These calculated values have been blurred a little, so none is exact

Calculations on Ca on Zr's site next to N on O's site in monoclinic ZrO2 [P21/c] with approximate HSE06 hybrid DFT (remark: Ca_Zr–N_O(+5) may not be converged) yield a transition level below conduction band (+5/+3) of 4.42 eV.